| crystal | space group | theory | resistivity at 300 K [μΩ cm] |
|---|---|---|---|
| Sn2Au4Tb3Ge2 | Immm | ML-DFT-r2SCAN | 39 |
| Fe2NiB | Pnma | ML-DFT-r2SCAN | 36 |